Predictions of a model fitted to DFT (not calculations):

compound & symmetry & case & method & remark & result \\
\hline
strontium manganite & R-3m & V$_{O}^{0}$ defect, oxygen chemical potential at its upper limit & ML-r2SCAN+U & - & E$_{form}$ 2.87 eV \\
W (110)/CaSnO$_{3}$ (001) stack & - & - & ML-r2SCAN+rVV10 with HSE06 band edges & - & φ$_{Bn}$ 0.24 eV \\
Cs12K3SiSn3P11 & P42/mmc & - & ML-r2SCAN+rVV10 & - & B$_{0}$ 19.5 GPa \\
NaAsTeO$_{6}$(11-24) & P-31c & - & ML-r2SCAN & - & VBM depth below vacuum 7.36 eV \\
YThAs2 & I41/amd & - & ML-r2SCAN+rVV10 & - & B$_{0}$ 96 GPa \\
Co4SeSO8 & P321 & - & ML-r2SCAN+U & - & estimated bandgap 1.87 eV \\
amorphous Hf40Fe31Al17Zr12 oxide & - & - & ML-r2SCAN with HSE06's shift & a learned potential made the glass; this method failed a lab check & estimated E$_{Tauc}$ 4.35 eV \\
zirconium copper sulfide Zr$_{6}$Cu$_{3}$S$_{8}$ & C2/m & - & ML-r2SCAN & - & modulus of elasticity in shear 50 GPa \\
GeS (100) grown on cubic ZnS (110) & - & - & ML-r2SCAN+rVV10 & this method failed a lab check & ideal work of separation (W$_{sep}$) 0.29 J/m² \\
a-Sb$_{21}$Si$_{11}$Se$_{51}$Te$_{17}$ & - & - & ML-r2SCAN+D3 & a learned potential made the glass & estimated band gap (tail states excluded) 1.48 eV \\
Ca3Pt & P63/mmc & (10-11) surface & ML-r2SCAN & - & vacuum work function 2.71 eV \\
Ba$_{3}$Si$_{2}$As$_{4}$(010) & C2/c & from the bulk band edges & ML-HSE06 & - & VBM depth below vacuum 3.56 eV \\
PdCrReO6 & P-421m & - & ML-r2SCAN & - & formation energy from the elements -1.58 eV atom⁻¹ \\
YIr2SiP & P-6m2 & - & ML-r2SCAN & - & formation energy from the elements -1.11 eV atom⁻¹ \\
AlN/In$_{0.3125}$Al$_{0.4375}$Ga$_{0.25}$N heterojunction, pseudomorphic on GaN(10−10) & - & - & ML-HSE06 + spin-orbit coupling & this method failed a lab check & conduction band offset ΔE$_{c}$ (positive if lower in AlN) -1.50 eV \\
CsV$_{2}$OMo$_{2}$ & P4/mmm & - & ML-r2SCAN & - & estimated bandgap 0.00 eV \\